Estimated by a model fitted to DFT

| formula | functional | remark | work of separation [J/m²] |
|---|---|---|---|
| orthorhombic perovskite SrRuO3(010)/trigonal SrSb2O6(10-12) junction | ML-predicted r2SCAN+rVV10 | this method failed a lab check: work of separation | 1.82 |
| trigonal NiTe2(0001)/trigonal La2O3(01-11) junction | ML-predicted r2SCAN+rVV10 | this method failed a lab check: work of separation | 0.52 |
| cubic Ge(100)/orthorhombic InS(100) junction | ML-predicted r2SCAN+rVV10 | - | 0.78 |
| cubic BaZrO3(110)/tetragonal KrF2(112) junction | ML-predicted r2SCAN+rVV10 | - | 2.22 |
| rhombohedral RbPrSe2(0001)/rhombohedral Al4C3(0001) junction | ML-predicted r2SCAN+rVV10 | - | 0.25 |
| tetragonal Cr5B3(001)/cubic AlP(100) junction | ML-predicted r2SCAN+rVV10 | this method failed a lab check: work of separation | 4.52 |
| CsCl-type NdHg(111)/cubic TbNiSb(100) junction | ML-predicted r2SCAN+rVV10 | this method failed a lab check: work of separation | 2.27 |
| cubic SrHg(111)/tetragonal W5Si3(110) junction | ML-predicted r2SCAN+rVV10 | - | 2.04 |
| C49 ZrSi2(001)/rhombohedral CaCN2(01-12) junction | ML-predicted r2SCAN+rVV10 | this method failed a lab check: work of separation | 0.89 |
| hexagonal LaZn5(10-10)/tetragonal TiSb2(101) junction | ML-predicted r2SCAN+rVV10 | - | 2.1 |
| rutile RuO2(100)/tetragonal MoSi2(001) junction | ML-predicted r2SCAN+rVV10 | - | 3.02 |
| orthorhombic NiSi(011)/monoclinic HgCdO2(11-1) junction | ML-predicted r2SCAN+rVV10 | this method failed a lab check: work of separation | 2.39 |
| hexagonal VB2(10-12)/cubic Ir(100) junction | ML-predicted r2SCAN+rVV10 | - | 5.62 |
| fcc Cu(111)/trigonal Co2AlSi2(0001) junction | ML-predicted r2SCAN+rVV10 | - | 3.09 |
| I4/mcm Ir3Si(101) on Fm-3m ScAs(100) | ML-predicted r2SCAN+rVV10 | - | 2.66 |
| orthorhombic ZrSi(010)/stannite Ag2ZnSnS4(103) junction | ML-predicted r2SCAN+rVV10 | this method failed a lab check: work of separation | 1.49 |
| P6/mmm AlB2(10-12) on P4/mbm V3B2(100) | ML-predicted r2SCAN+rVV10 | - | 5.09 |
| D88 Ti5Si3(0001)/trigonal SnS2(0001) junction | ML-predicted r2SCAN+rVV10 | this method failed a lab check: work of separation | 3.89 |
| monoclinic CoGe(110)/tetragonal MoO2(001) junction | ML-predicted r2SCAN+rVV10 | - | 1.77 |
| Im-3m Mo(110) on I-42d CuGaSe2(103) | ML-predicted r2SCAN+rVV10 | this method failed a lab check: work of separation | 2.64 |
| fcc Au(110)/cubic ScNiSb(110) junction | ML-predicted r2SCAN+rVV10 | this method failed a lab check: work of separation | 2.55 |
| monoclinic Lu2WO6(101)/rhombohedral AlF3(01-12) junction | ML-predicted r2SCAN+rVV10 | - | 1.39 |
| tetragonal InBi(001)/tetragonal TiAl3(001) junction | ML-predicted r2SCAN+rVV10 | - | 1.42 |
| interface between Na(110) and YPO4(100) | ML-predicted r2SCAN+rVV10 | this method failed a lab check: a work of adhesion's change between two substrates | 0.65 |
| tetragonal MnPd(001)/antifluorite Rh2P(111) junction | ML-predicted r2SCAN+rVV10 | - | 3.38 |
| cubic TaC(100)/cubic ScPt(110) junction | ML-predicted r2SCAN+rVV10 | - | 2.7 |
| FeB-type ZrGe(001)/orthorhombic Ti9Se2(100) junction | ML-predicted r2SCAN+rVV10 | - | 3.3 |